ML-r²SCAN predicts that ZrAg3Al2 intermetallic in P4/mmm, tetragonal has an average acoustic velocity of 2.67 km s⁻¹.
ML-r²SCAN predicts that Mn5PTa4 in P4/mmm, tetragonal has an average acoustic velocity of 3.50 km s⁻¹.
ML-r²SCAN gives RaK2AuO2 (radium potassium gold oxide) in Pnma, orthorhombic an average acoustic velocity of 1.71 km s⁻¹.
ML-r²SCAN gives Cs4Ir4Ni7S2Sc in R-3m, rhombohedral an average acoustic velocity of 1.89 km s⁻¹.
ML-r²SCAN predicts that W3Pt intermetallic in I4/mmm, tetragonal has an average acoustic velocity of 3.06 km s⁻¹.
ML-r²SCAN+U gives As2Ca2O7 in C2/c, monoclinic an average acoustic velocity of 3.54 km s⁻¹.
ML-r²SCAN predicts that La2Al8O15 (lanthanum aluminum oxide) in P2/c, monoclinic has an average acoustic velocity of 4.99 km s⁻¹.
ML-r²SCAN predicts that Fe21Mo7Rh intermetallic in Cm, monoclinic has an average acoustic velocity of 3.55 km s⁻¹.
ML-r²SCAN predicts that RbClO2N4 in C2/c has an average acoustic velocity of 1.81 km s⁻¹.
ML-r²SCAN predicts that HfMn2 intermetallic in R-3m, rhombohedral has an average acoustic velocity of 3.24 km s⁻¹.
ML-r²SCAN gives VCoNiGe in Fm-3m an average acoustic velocity of 3.02 km s⁻¹.
ML-r²SCAN predicts that CsSn2(AsO4)3 in R-3c has an average acoustic velocity of 3.52 km s⁻¹.
ML-r²SCAN gives Hf4Rh7Si6 (hafnium rhodium silicide) in Im-3m, cubic an average acoustic velocity of 3.58 km s⁻¹.
ML-r²SCAN predicts that AuTe2Ni in I-4m2 has an average acoustic velocity of 1.35 km s⁻¹.
ML-r²SCAN+rVV10 gives BaLi2FeSb2 in P-3m1 an average acoustic velocity of 2.65 km s⁻¹.
ML-r²SCAN predicts that CaAlIrGe2 in P6422 has an average acoustic velocity of 3.10 km s⁻¹.
ML-r²SCAN+rVV10 predicts that AgSeSrTe2Y in Cmcm, orthorhombic has an average acoustic velocity of 2.32 km s⁻¹.
ML-r²SCAN predicts that AlLiMgS4Zn in Pc, monoclinic has an average acoustic velocity of 3.52 km s⁻¹.
ML-r²SCAN+U gives Ta2MgCoO6 in R-3 an average acoustic velocity of 3.35 km s⁻¹.
ML-r²SCAN gives Nb3Ir intermetallic in Immm, orthorhombic an average acoustic velocity of 3.29 km s⁻¹.
ML-r²SCAN predicts that Cs3Mn2Se4 (cesium manganese selenide) in C2/c, monoclinic has an average acoustic velocity of 1.50 km s⁻¹.
ML-r²SCAN+rVV10 gives C12H18Cl4O6U in P-1, triclinic an average acoustic velocity of 1.83 km s⁻¹.
ML-r²SCAN gives Hf5NbC5 (hafnium niobium carbide) in C2/m, monoclinic an average acoustic velocity of 4.06 km s⁻¹.
ML-r²SCAN predicts that AgSc(SO4)2 in C2/m has an average acoustic velocity of 2.67 km s⁻¹.